compound	method	remark	n-type Schottky barrier height [eV]
TiB/4H-SiC(000-1) metal-semiconductor junction	ML-r2SCAN with HSE06 band edges	this method failed a lab check	0.91